Estimates for ideal, clean interfaces

{"compound": "6H SiC(0001)B covered by P-3m1 Tm2O2S(0001)", "method": "ML-r²SCAN+rVV10", "interface separation energy [J/m²]": 1.91}
{"compound": "R-3m Y2C(0001) on Fm-3m Pt(100)", "method": "ML-r²SCAN+rVV10", "interface separation energy [J/m²]": 4.88}
{"compound": "P63/m AcCl3(10-10) covered by F-43m ZnSe(111)B", "method": "ML-r²SCAN+rVV10", "interface separation energy [J/m²]": 0.24}
{"compound": "P4/mmm FePt(001) on P63/mmc PdTe(10-10)", "method": "ML-r²SCAN+rVV10", "interface separation energy [J/m²]": 2.34}
{"compound": "Sn-ended 211 MAX-structured Zr2SnC(0001) with a Be(0001) overlayer", "method": "ML-r²SCAN+rVV10", "remark": "this method has passed no lab check, and failed one on pairs that react", "work of interfacial separation per unit area [J/m²]": 1.8}
{"compound": "I4/mcm Zr2Ni(110) on F-43m InSb(110)", "method": "ML-r²SCAN+rVV10", "remark": "this method failed a lab check: work of separation", "interface separation energy [J/m²]": 2.36}
{"compound": "aluminium diboride-structured ScB2(10−11) with a Co(0001) overlayer", "method": "ML-r²SCAN+rVV10", "remark": "this method has passed no lab check, and failed one on pairs that react", "work of interfacial separation per unit area [J/m²]": 3.95}
{"compound": "P-3m1 HfTe2(0001) on Fd-3m Fe3O4(110)", "method": "ML-r²SCAN+rVV10", "interface separation energy [J/m²]": 0.63}
{"compound": "Pnma IrGe(011) on C2/m TaSb2(001)", "method": "ML-r²SCAN+rVV10", "interface separation energy [J/m²]": 2.94}
{"compound": "Fm-3m CaF2(111) covered by P4/nmm BaHI(001)", "method": "ML-r²SCAN+rVV10", "interface separation energy [J/m²]": 0.18}
{"compound": "P4/mmm MnPd(001) on Fd-3m Si(100)", "method": "ML-r²SCAN+rVV10", "remark": "this method failed a lab check: work of separation", "interface separation energy [J/m²]": 4.09}
{"compound": "Pm-3m ErMg(111) on P63/mmc Tm(0001)", "method": "ML-r²SCAN+rVV10", "interface separation energy [J/m²]": 2.35}
{"compound": "I4/mmm Gd2BiO2(101) on Pm-3m TbMg(110)", "method": "ML-r²SCAN+rVV10", "interface separation energy [J/m²]": 1.34}
{"compound": "P213 CoSi(110) on Pm-3m TmAu(110)", "method": "ML-r²SCAN+rVV10", "interface separation energy [J/m²]": 2.92}
{"compound": "Fm-3m LaH2(111) covered by P63/mcm Hf5Ge3(0001)", "method": "ML-r²SCAN+rVV10", "interface separation energy [J/m²]": 1.81}
{"compound": "Pm-3m TaIr3(100) covered by Pm-3m NbIr3(100)", "method": "ML-r²SCAN+rVV10", "interface separation energy [J/m²]": 7.98}
{"compound": "Fm-3m Cs2SnCl6(100) covered by P42/n Nb3Si(100)", "method": "ML-r²SCAN+rVV10", "remark": "this method failed a lab check: work of separation", "interface separation energy [J/m²]": 0.91}
{"compound": "R-3m TlBiS2(10-14) covered by Fd-3m Fe3O4(110)", "method": "ML-r²SCAN+rVV10", "remark": "this method failed a lab check: work of separation", "interface separation energy [J/m²]": 1.02}
{"compound": "P-3m1 PdTe2(0001) on I41md NbAs(001)", "method": "ML-r²SCAN+rVV10", "interface separation energy [J/m²]": 2.73}
{"compound": "R-3m Ba3V2O8(0001) covered by P63/mmc Sm(0001)", "method": "ML-r²SCAN+rVV10", "remark": "this method failed a lab check: work of separation", "interface separation energy [J/m²]": 0.89}
{"compound": "MoN-ended δ-MoN-structured MoN(11−20) with a Hf(0001) overlayer", "method": "ML-r²SCAN+rVV10", "remark": "this method has passed no lab check, and failed one on pairs that react", "work of interfacial separation per unit area [J/m²]": 4.67}
{"compound": "Pnma GdGaO3(001) covered by Pmmm KAuO2(001)", "method": "ML-r²SCAN+rVV10", "interface separation energy [J/m²]": 0.4}
{"compound": "P43212 ZnP2(001) covered by Cmcm LaRh(010)", "method": "ML-r²SCAN+rVV10", "remark": "this method failed a lab check: work of separation", "interface separation energy [J/m²]": 1.36}
{"compound": "FeSi-structured RhSi(001) with a CoAl(110) overlayer", "method": "ML-r²SCAN+rVV10", "remark": "this method has passed no lab check, and failed one on pairs that react", "work of interfacial separation per unit area [J/m²]": 3.45}
{"compound": "I-43m Li3NbO4(100) on P4/nmm AgLaOS(001)", "method": "ML-r²SCAN+rVV10", "interface separation energy [J/m²]": 0.73}
{"compound": "Pm-3m ThTe(110) on Fm-3m BaF2(111)", "method": "ML-r²SCAN+rVV10", "remark": "this method failed a lab check: work of separation", "interface separation energy [J/m²]": 0.91}
{"compound": "F-43m TiNiSn(110) covered by Pm-3n Mo3Si(110)", "method": "ML-r²SCAN+rVV10", "remark": "this method failed a lab check: work of separation", "interface separation energy [J/m²]": 3.75}
{"compound": "Fm-3m LaS(100) covered by P-6m2 MoP(10-11)", "method": "ML-r²SCAN+rVV10", "interface separation energy [J/m²]": 2.42}
{"compound": "I-42d CuAlTe2(001) covered by Fm-3m AgBr(100)", "method": "ML-r²SCAN+rVV10", "interface separation energy [J/m²]": 0.37}
{"compound": "P4/nmm HfSiS(001) on C2/m Hf2Te(100)", "method": "ML-r²SCAN+rVV10", "interface separation energy [J/m²]": 1.18}
{"compound": "R-3m Bi4Se3(0001) on P-6m2 ZrTe(11-20)", "method": "ML-r²SCAN+rVV10", "interface separation energy [J/m²]": 0.98}
{"compound": "Pm-3m LaAlO3(100) covered by Fm-3m MgSe(100)", "method": "ML-r²SCAN+rVV10", "interface separation energy [J/m²]": 0.96}